All values below are estimates from a machine-learned model of what the named method would give, not calculations or measurements. Some random noise has been added.

The ML-estimated HSE06 functional places the binding energy (positive if they attract) (between neutral defects) for the Ag–Br complex (Ag<sub>Zn</sub>–Br<sub>O</sub>) in B4 zinc monoxide at 2.8 eV.
The interface segregation energy for the Zr_i defect at the junction of GdSi₂ (ThSi2 type) and Si(100) (remark: an idealized interface), according to ML-estimated r2SCAN, is about -3.2 eV.
For the interfacial work of separation of Mo(110) on Hf-terminated SrHfO₃(101) (orthorhombic perovskite type) with 13.6 atoms/nm² of O between them (remark: this method failed a lab check: a work of adhesion's change between two substrates), ML-estimated r2SCAN+rVV10 yields about 0.92 J/m².
System: Si-site Hf adjacent to Ge-site Li in zinc blende Si0.5Ge0.5 (an ordered alloy); functional: ML-estimated HSE06; binding energy E_b (neutral pair from neutral constituents, positive = bound): 3.1 eV.
System: the F_i defect at the interface of Si(100) with an overlayer of Ti (remark: an idealized interface); functional: ML-estimated r2SCAN; segregation energy (negative when the best interface site is more stable than a site inside the semiconductor): -2.6 eV.
The ML-estimated r2SCAN data give the solute segregation energy (energy with the dopant at its preferred interface site less that with it in the semiconductor) for EuSi₂ on SiGe(100) with a single Au interstitial at the interface (remark: an idealized interface) as -3.17 eV.
For V(110)/K-terminated KMgF₃(001) (cubic perovskite type) with 8.5 Cl atoms per square nanometre between film and substrate (remark: this method failed a lab check: a work of adhesion's change between two substrates), the work of separation expected from ML-estimated r2SCAN+rVV10 is about 0.3 J/m².
